Surrogate-model predictions:

Fm-3m K2Te(111) on P21/c Sr2B2O5(001) was studied in ML-r2SCAN+rVV10 (remark: this method failed a lab check), where its ideal work of separation equals 0.54 J m-2.

a film of LaCuOSe(100) [P4/nmm] on Ca2AsI(0001) [R-3m] was studied in ML-r2SCAN+rVV10 (remark: this method failed a lab check), where its ideal work of separation equals 0.29 J m-2.

Within ML-r2SCAN+rVV10, a film of Ba3GeO(010) [Pnma] on BN(0001) [P6_3/mmc], fit 2 (remark: this method failed a lab check) is found to have an ideal work of separation of 0.30 J m-2.

P-3m1 HfS2(0001) on Pbcn W2C(010) was studied in ML-r2SCAN+rVV10 (remark: this method failed a lab check), where its ideal work of separation equals 1.56 J m-2.